Crystal & Theory & Remark & Electron barrier [eV] \\
\hline
BaGe$_{6}$/3C-SiC(100) Schottky junction & ML-r²SCAN with HSE06 band edges & this method failed a lab check & 0.33 \\
Zr$_{2}$Rh/InAlP$_{2}$(001) Schottky junction & ML-r²SCAN with HSE06 band edges & this method failed a lab check & 0.93 \\
PtSn$_{4}$/ZnO(000$\bar{1}$) Schottky junction & ML-r²SCAN with HSE06 band edges & this method failed a lab check & 0.23 \\
Ti$_{5}$Sn$_{3}$/diamond(111) Schottky junction & ML-r²SCAN with HSE06 band edges & this method failed a lab check & 3.90 \\
TaPd$_{2}$/CdZnTe$_{2}$(110) Schottky junction & ML-r²SCAN with HSE06 band edges & this method failed a lab check & 0.52 \\
MgEr/F-terminated diamond(110) Schottky junction & ML-r²SCAN with HSE06 band edges & this method failed a lab check; 4f levels left out & 0.89 \\
HfNi2Ga on 6H-SiC(000-1) & ML-r²SCAN with HSE06 band edges & this method failed a lab check & 1.17 \\
AuGa on Si(111) & ML-r²SCAN with HSE06 band edges & this method failed a lab check & 0.74 \\
ErSi/Ga$_{2}$AsP(110) Schottky junction & ML-r²SCAN with HSE06 band edges & this method failed a lab check; 4f levels left out & 0.95 \\
V3Pt on AlN(0001) & ML-r²SCAN with HSE06 band edges & this method failed a lab check & 2.61 \\
Fe3Ga on 3C-SiC(001) & ML-r²SCAN with HSE06 band edges & this method failed a lab check & 0.43 \\
YIn on SiGe(001) & ML-r²SCAN with HSE06 band edges & this method failed a lab check & 0.33 \\
Zr$_{5}$Si$_{3}$/O-terminated diamond(111) Schottky junction & ML-r²SCAN with HSE06 band edges & this method failed a lab check & 3.41 \\
MgIn/Si(111) Schottky junction & ML-r²SCAN with HSE06 band edges & this method failed a lab check & 0.55 \\
TiRh$_{3}$/In$_{2}$AsP(110) Schottky junction & ML-r²SCAN with HSE06 band edges & this method failed a lab check & 0.00 \\
ScAu/Cd$_{2}$SeTe(001) Schottky junction & ML-r²SCAN with HSE06 band edges & this method failed a lab check & -0.17 \\
LuSi/GaSb(100) Schottky junction & ML-r²SCAN with HSE06 band edges & this method failed a lab check & 0.23 \\
CrB on GaAs(001) & ML-r²SCAN with HSE06 band edges & this method failed a lab check & 0.63 \\
Ta/GaN(000$\bar{1}$) Schottky junction & ML-r²SCAN with HSE06 band edges & this method failed a lab check & 0.70 \\
ScIn$_{3}$/diamond(111) Schottky junction & ML-r²SCAN with HSE06 band edges & this method failed a lab check & 4.08 \\
LaSn$_{3}$/AlN(0001) Schottky junction & ML-r²SCAN with HSE06 band edges & this method failed a lab check & 2.33 \\
TiTe on diamond(111) & ML-r²SCAN with HSE06 band edges & this method failed a lab check & 3.87 \\
SrVO3 on Ga2AsP(001) & ML-r²SCAN with HSE06 band edges & this method failed a lab check & 1.15 \\
YRh$_{5}$/GaSb(100) Schottky junction & ML-r²SCAN with HSE06 band edges & this method failed a lab check & 0.35 \\